# Estimates from a network trained on simulations for possibly hypothetical materials (not simulated directly)

Compound & Symmetry & Method & Incompressibility [GPa] \\
\hline
ScCr6Ga2Ge4 & P6/mmm & ML-r²SCAN & 99 \\